According to ML-r2SCAN+U, K2BaNi2TeO9 (space group Cmmm) has an electron effective mass of 1.75 m_e. According to an ML model of the study of adsorption in HSE06+D4 (starting from r2SCAN's structures), the (001) surface plane of Mg3TaO5 (space group P21/m) has an adsorption energy of H2O by HSE06+D4 of -1.26 eV. According to ML-DFT (r2SCAN), a neutral V_{Y} center in Y3Pd2Ge4 (space group P-6c2) (Y-rich) has a formation energy of 4.00 eV. According to ML-DFT (r2SCAN), BaCu2GeIrO7 (space group C2/c) has an electron effective mass of 6.6 m_e. At the ML-DFT (r2SCAN) level, Na3Ca2US6 (space group C2/m) shows an electron effective mass of 7.7 m_e. According to ML-hybrid DFT (HSE06), melt-quenched amorphous silicon-antimony (32 at.% Si and 68 at.% Sb) (remark: a learned potential made the glass) has an estimated gap without tail states of 1.37 eV. According to ML-r2SCAN+rVV10 with HSE06 band edges, pyrochlore Y2Zr2O7 (110) contacted by orthorhombic CaAg (001) (remark: this method failed a lab check) has an electron barrier of 0.76 eV. According to ML-hybrid DFT (HSE06), the (010) surface of SrSnAs2 (space group Fdd2) (from the bulk band edges) has an ionization potential of 4.27 eV. At the ML-HSE06 on a learned potential's paths level, K migration by the interstitial mechanism in KThSe2F (space group P21/m) (charge: 1, path: the easiest) shows a migration barrier of 0.21 eV. According to ML-r2SCAN with HSE06 band edges, a Zn_{i} center in Ca2(Se2O5)(SeO3) (space group P-1) (in the growth that favours it most) (remark: further charges may be stable) has a formation energy with Fermi level in mid gap of 2.55 eV. According to ML-r2SCAN+rVV10, melt-quenched amorphous gallium-germanium-tellurium (21 at.% Ga, 49 at.% Ge and 30 at.% Te) (remark: a learned potential made the glass) has a density of 5.38 g/cm³. According to ML-hybrid DFT (HSE06), Mg2PaN3 (space group Cmc21) has an electronic permittivity of 5.34.